| Crystal | Space group | System | Theory | Remark | Result |
|---|---|---|---|---|---|
| HfCdS3 | #62 | - | ML-r²SCAN+rVV10 | - | direction-averaged phonon thermal conductivity of the isotopically pure crystal at 300 K from the Boltzmann transport equation with r2SCAN 2.3 W/m·K |
| BaP2TeS8 | #1 | - | ML-DFT (r2SCAN) | - | average electron effective mass 2.1 m_e |
| InRh9P2 | #123 | - | ML-DFT (r2SCAN) | - | plasma energy 4.2 eV |
| Ti7Nb6 | #166 | neutral titanium-site vacancy (V_{Ti}), under titanium-rich conditions | ML-DFT (r2SCAN) | - | defect formation enthalpy ΔH_f 2.3 eV |
| PbPd2Hf(210) surface | #225 | - | ML-DFT (r2SCAN) | - | specific surface energy 1.3 J/m^2 |
| ZnSe(100) on top of BeSiN2(010) | - | - | ML-r²SCAN+rVV10 with HSE06 band edges | - | VBM of the film relative to the substrate 1.4 eV |
| CuMgVO4 | Cmcm | Zn on Cu's site, in the growth that favours it most | ML-r²SCAN with HSE06 band edges | further charges may be stable | defect formation energy E^f for a mid-gap Fermi level 0.9 eV |
| Sr2ZrGeO6 | Pnma | - | ML-hybrid DFT (HSE06) | - | clamped-ion dielectric permittivity ε(∞) 3.9 |
| CaCO3(10-14) on top of LiF(100) | - | - | ML-r²SCAN+rVV10 with HSE06 band edges | - | VBM of the film relative to the substrate 2.6 eV |
| ScRbSi2O6(110) surface | #15 | - | ML-DFT (r2SCAN) | - | E_vac − E_VBM 6.4 eV |
| junction between β-Al0.25In0.25Ga1.5O3 and β-Al0.75In0.5Ga0.75O3 (substrate: β-Al0.25Ga1.75O3(−201)) | - | - | an ML model of a dielectric-dependent hybrid + SOC | this method failed a lab check | VBM of the first layer relative to the second layer -0.2 eV |
| MgAl4Ga2Cu2 | C2/m | - | ML-DFT (r2SCAN) | - | modulus of rigidity (G) 32 GPa |